Rough figures, taken from calculations and perturbed at random

We ran approximate HSE on C on O's site next to interstitial H in HfO2 in Pca21 (remark: the host may rearrange around C_O–H_i(+7); C_O–H_i(+7) may not be converged; C_O–H_i(+5) may not be converged) and found that its transition level ε(7+/5+) measured from the VBM is 1.97 eV.
When N on O's site next to Si on Al's site in α-Al2O3 in R-3c is calculated with approximate HSE, the transition level ε(3+/2+) measured from the VBM is 0.9 eV.